Machine-learning estimates, not calculations

Compound; Functional; Remark; W_sep [J m-2]
I4/mmm NbPd3(001) on P63/mmc LaSeF(10-10); ML-estimated r²SCAN+rVV10; this method failed a lab check: work of separation; 0.91
hexagonal Cd (10-11) deposited on cubic BaZrO3 (100); ML-estimated r²SCAN+rVV10; this method failed a lab check: work of separation; 0.74